{"compound": "Al2Ba3Ir3", "space_group": "#189", "method": "ML-DFT-r2SCAN", "Debye temp. [K]": 172}
{"compound": "calcium metagermanate", "space_group": "#61", "system": "aluminum-on-germanium substitution", "method": "ML-DFT-HSE06", "remark": "further charges may be stable", "(0/−1) CTL below the CBM [eV]": 3.82}
{"compound": "Ag2PdIr2", "space_group": "Immm", "method": "ML-DFT-r2SCAN", "density of states at the Fermi energy [per eV per atom]": 0.614}
{"compound": "CaHgPb", "space_group": "#194", "method": "ML-DFT-r2SCAN", "average interband contribution to Im(ε) in the 800–2500 nm range": 35.1}